Neural-network predictions for known or invented materials (not calculations):

[ML-r2SCAN with HSE06 band edges] VSn₂ on an In₂AsP(001) substrate (remark: this method failed a lab check): electron injection barrier = 0.0 eV
[ML-r2SCAN] a-Al₀.₄₅Si₀.₄₂La₀.₁₃O₁.₄₄N₀.₁₈ (remark: a learned potential made the glass): predicted band gap including tail states = 3.6 eV
[ML-r2SCAN+U] AgMn₃(BO₃)₄ (R32, #155): formation energy per atom = -2.1 eV atom⁻¹
[ML-r2SCAN+rVV10] AgBeKO₄ (Cmme, #67): rigidity modulus = 31 GPa
[ML-HSE06] a-Si₁₅Sb₁₂Se₇₃ (at.%) (remark: a learned potential made the glass): predicted E_gap (excl. tail states) = 2.2 eV
[ML-r2SCAN+rVV10] Li4P2S6 (P-3m1): isotropic average of the lattice thermal conductivity tensor at room temperature without isotopic disorder (phonon Boltzmann equation, r2SCAN meta-GGA) = 2.1 W/m-K
[ML-r2SCAN+rVV10] Ir(111) on TaSi2(11−21) (C40 structure) (remark: this method failed a lab check): ideal work of separation = 5.0 J/m²
[ML-r2SCAN+U] Co₃Se₄O₁₀Cl₂ (C2/m, #12), at 300 K: lattice thermal conductivity κ_pure of isotopically pure material = 1.8 W/m-K
[ML-r2SCAN with HSE06 band edges] Sr₃BN₃ (P6₃/mmc, #194), substitutional carbon impurity at the nitrogen site, in the growth that favours it most (remark: further charges may be stable): midgap formation energy = 1.6 eV
[ML-r2SCAN with HSE06's shift] a-(Nb₂O₅)₀.₄₆₄(Ta₂O₅)₀.₃₂₁(ZrO₂)₀.₂₁₄ (remark: a learned potential made the glass; this method failed a lab check): predicted Tauc optical gap = 4.3 eV
[ML-r2SCAN] LuSi on a β-Ga₂O₃(100) substrate: interface energy E_int = -4.5 J/m²
[ML-r2SCAN+rVV10 with HSE06 band edges] GaPO₄(011̄2) with a Nb(110) overlayer: electron injection barrier = 2.3 eV
[ML-r2SCAN+rVV10 with HSE06 band edges] monolayer BiOCl/PtTe (remark: this method failed a lab check): electron injection barrier = 0.1 eV
[ML-r2SCAN+rVV10] CsKHPdBr₅ (Pmmm, #47): electron effective mass m* = 0.6 m0
[ML-r2SCAN+rVV10] a-(SiO₂)₀.₆(WO₃)₀.₂₆(MgO)₀.₁₄ (remark: a learned potential made the glass): tensile modulus = 53 GPa
[ML-r2SCAN] Cd₁₅MnGe₁₆N₃₂ (P1, #1): rigidity modulus = 73 GPa
[ML-RPBE] Zr₂Al₃B₃ (P6̄m2, #187), (0001) surface plane: DFT-RPBE OH adsorption energy = -1.4 eV
[ML-r2SCAN] Ag₇NbS₆ (Pc, #7) (remark: without LO-TO splitting): maximum zone-center phonon frequency (no LO-TO splitting) = 402 cm^-1
[ML-r2SCAN] LaScO3 (Imma), at 300 K: lattice thermal conductivity κ_pure of isotopically pure material = 4 W/m-K
[ML-r2SCAN] Mn₃Si₂Se₆ (P3̄1c, #163) (remark: without LO-TO splitting): maximum zone-center phonon frequency (no LO-TO splitting) = 504 cm^-1
[ML-r2SCAN] ScPdC2 (Amm2): formation energy per atom = -0.4 eV atom⁻¹
[ML-r2SCAN] Ba₃Ti₂O₇ (I4/mmm, #139) (remark: without LO-TO splitting): maximum zone-center phonon frequency (no LO-TO splitting) = 607 cm^-1
[ML-r2SCAN+rVV10] Ir(110)/AlNbO₄(201̄) interface (remark: this method failed a lab check): ideal work of separation = 1.3 J/m²
[ML-r2SCAN] Mg7In7SnAu (P-1): bulk modulus B = 49 GPa
[ML-HSEsol] TlP₃O₈ (P3̄, #147) (remark: without LO-TO splitting): maximum zone-center phonon frequency (no LO-TO splitting) = 1352 cm^-1
[ML-r2SCAN+rVV10] a-In₂₂As₃₈Te₃₁Se₉ (at.%) (remark: a learned potential made the glass): ΔEf = -0.1 eV atom⁻¹
[ML-r2SCAN+rVV10 with HSE06 band edges] P3121 Te(10-10) on P-3m1 MgCl2(0001): valence band step from MgCl₂ to Te = 4.4 eV
[ML-r2SCAN] AlNb electrode on amorphous Al₂O₃ (remark: a learned potential made the glass): unrelaxed work of adhesion = 1.7 J/m²
[ML-r2SCAN] largely disordered SrTa electrode on amorphous ZrO₂ (remark: a learned potential made the glass; this method failed a lab check): effective work function = 3.5 eV
[ML-r2SCAN] amorphous SiO2/HfO2 with an oxide layer of 75% W and 25% Ho (remark: a learned potential made the glass; this method failed a lab check; the HfO2 is largely crystalline): threshold voltage shift = -0.18 V
[ML-r2SCAN] Be₃₅IrO₃₆ (P3m1, #156): formation energy per atom = -2.8 eV atom⁻¹
[ML-r2SCAN] CaEuAgSi₃ (Fmmm, #69): predicted electronic band gap = 0.0 eV